- non-crystalline strontium-sodium-selenium (63 at.% Sr, 29 at.% Na and 8 at.% Se): ML-r2SCAN with HSE06's shift (remark: a learned potential made the glass; this method failed a lab check) estimated Tauc gap 1.95 eV